Approximate values: calculated results with some random noise added.

Based on approximate r²SCAN, the vacancy formation energy for Cu-vacancy-assisted migration of Cu-site Ta in Cu (Fm-3m, fcc) is estimated at 1.24 eV.
In approximate r²SCAN, the vacancy formation energy associated with Ta-vacancy-assisted migration of Ta-site Cr in Ta (Im-3m, bcc) is about 2.67 eV.
With the approximate r²SCAN functional, the vacancy formation energy for Ru-vacancy-assisted migration of Ru-site vanadium in Ru (P63/mmc, hcp) works out to about 2.89 eV.
Using approximate r²SCAN, we find that the vacancy formation energy for Al-vacancy-assisted migration of Al-site Au in Al (Fm-3m, fcc) is about 0.83 eV.
The approximate r²SCAN vacancy formation energy for Ni-vacancy-assisted migration of Ni-site W in Ni (Fm-3m, fcc) is about 1.3 eV.
For Rh-vacancy-assisted migration of Rh-site W in Rh (Fm-3m, fcc), the vacancy formation energy at the approximate r²SCAN level of theory is 1.61 eV.
[approximate r²SCAN] The vacancy formation energy for Mo-vacancy-assisted migration of Mo-site vanadium in Mo (Im-3m, bcc) is about 2.65 eV.
Approximate r²SCAN | Ta-vacancy-assisted migration of Ta-site Ru in Ta (Im-3m, bcc) | vacancy formation energy | about 2.6 eV
With exchange and correlation described by approximate r²SCAN, the vacancy formation energy for Rh-vacancy-assisted migration of Rh-site Nb in Rh (Fm-3m, fcc) is 1.7 eV.
The vacancy formation energy that approximate r²SCAN assigns to Ti-vacancy-assisted migration of Ti-site Pt in Ti (P63/mmc, hcp) is about 2.20 eV.
Evaluating the vacancy formation energy for Ta-vacancy-assisted migration of Ta-site Re in Ta (Im-3m, bcc) with approximate r²SCAN gives about 3.12 eV.
As for Ru-vacancy-assisted migration of Ru-site Cu in Ru (P63/mmc, hcp), the vacancy formation energy with approximate r²SCAN comes out at 3.3 eV.
Method: approximate r²SCAN; property: vacancy formation energy; structure: Au-vacancy-assisted migration of Au-site Re in Au (Fm-3m, fcc); value: 1.04 eV.
Q: What is the approximate r²SCAN vacancy formation energy for Sn migration by the vacancy mechanism in Au (Fm-3m, fcc, on Au's site, paired with a vacancy of Au)? A: about 0.10 eV.
For Mn migration by the vacancy mechanism in Au (Fm-3m, fcc, on Au's site, paired with a vacancy of Au), the vacancy formation energy at the approximate r²SCAN level of theory is 0.4 eV.
Applied to Nb-vacancy-assisted migration of Nb-site Pd in Nb (Im-3m, bcc), approximate r²SCAN gives the vacancy formation energy as about 3.20 eV.
The short answer is that the approximate r²SCAN vacancy formation energy for Re migration by the vacancy mechanism in Cu (Fm-3m, fcc, on Cu's site, paired with a vacancy of Cu) (remark: The lowest form has the vacancy as far from the guest as the definition allows, so they may repel, and be kept together only by the definition) is 1.4 eV.
Modelling Nb-vacancy-assisted migration of Nb-site Ag in Nb (Im-3m, bcc) with approximate r²SCAN, one finds that the vacancy formation energy is 2.8 eV.
